Values estimated by a neural network for real and hypothetical materials (not calculations)

ML-r²SCAN+rVV10 run on hexagonal Ta5N6(10-12) on top of hexagonal WC(11-20) (remark: this method failed a lab check) finished: interface separation energy = 3.73 J/m2
ML-r²SCAN+U run on ScSi3Te3O15 (Cc) finished: electron effective mass = 5.0 m₀
ML-r²SCAN+rVV10 run on AlPS4 (P-42c), neutral S vacancy, S-rich finished: formation energy E_f = 1.80 eV
ML-r²SCAN+rVV10 with HSE06 band edges run on MAX-phase Ti2AlN(0001)/Sr4Sb2O(001) [I4/mmm] contact (remark: this method failed a lab check) finished: electron injection barrier = -0.17 eV
ML-DFT (r2SCAN) run on Sc2S3 (Pnma), (301) surface finished: E_surf = 0.66 J/m2
ML-DFT (r2SCAN) run on monoclinic CaBePO4F (Cc, #9) finished: mh = 8.1 m₀
ML-r²SCAN with HSE06's shift run on amorphous germanium-selenium-sulfur (5 at.% Ge, 87 at.% Se and 8 at.% S) (remark: a learned potential made the glass; this method failed a lab check) finished: estimated optical band gap (Tauc) = 1.55 eV
ML-DFT (r2SCAN) run on LiScO2 (I41/amd), at 300 K finished: κ_lat without phonon-isotope scattering = 6.0 W/mK